Estimates, from a fitted model

For each compound: ML-estimated band-gap energy [eV]; ML-estimated heat conductivity [W/m·K]
Ba₀.₀₈Ca₁.₉₂CrClO₄: 1.61, 2.43
BaZrTe2.26S0.74: 0.62, 0.61
Mg₃Al₂Ge₀.₁Si₂.₉O₁₂: 7.43, 4.06
CsTmSiO₄: 6.56, 1.74
InTeRh: 0.50, 3.60
ZnBAlS₄: 3.86, 3.92
Mg₀.₀₃Ca₀.₉₇P₃: 1.19, 2.99
SrLa₀.₉Y₀.₁AgSe₃: 2.20, 0.94
CdHgSi₂As₄: 1.11, 2.36
Rb₃Ga₂P₃S₁₂: 3.08, 1.09
BaLa₂Si₃O₁₀: 6.65, 1.84
Eu₀.₆Sr₀.₄Be₂P₂: 0.87, 5.1
Pr2Y3Al3S12: 2.48, 1.12
CuCa₄.₂₅Zn₀.₇₅O₆: 2.41, 2.57
Hf₃Ba₉Si₂Te₁₉: 0.88, 0.453
Cd₀.₈Ga₂.₁Cu₀.₀₀₈Ag₀.₀₉₂Te₄: 1.38, 1.46
Ca₀.₂₆Cu₀.₇₄O: 1.05, 5.2
Zr₂AgBiSe₆: 0.89, 0.77
HoZnAsO (P4/nmm): 1.90, 2.92
Ge0.97Si0.03Se: 1.21, 1.53
CsTi0.7W1.3O6 (Fd-3m): 3.31, 1.27
Zn₀.₉₅In₀.₀₅S: 3.47, 8.8
Pb₀.₇Sr₀.₃Te: 0.88, 0.97
Cu₀.₈₀₂₈Ag₀.₀₈₉₂Ga₅.₅₀₃Se₇.₆₀₅ (P4̄2m, tetragonal): 1.76, 2.84
KVCr2O8: 1.41, 2.11
Sm₄Fe(SbS₅)₂: 0.94, 0.85
Li₂CdS₂: 3.19, 3.29
Rb₂Ge₀.₇Ru₀.₃B₄O₉: 2.73, 2.30
YbAlW₂O₉: 3.76, 3.26
Ti0.6Sn0.4O2: 3.30, 10.4
Cs₂SnCl₅.₈₂Br₀.₁₈: 4.48, 0.73
Hf₂Fe₂O₇: 2.05, 5.3